{"compound": "Sr5Zn", "space_group": "#123", "system": "zinc vacancy (V_Zn) diffusion, path: the easiest", "method": "ML-r²SCAN on a learned potential's paths", "migration energy [eV]": 1.1}
{"compound": "SrTa4O11", "space_group": "#182", "system": "strontium vacancy (V_Sr) diffusion, ion charge: 2, path: the easiest", "method": "ML-HSE06 on a learned potential's paths", "migration energy [eV]": 2.2}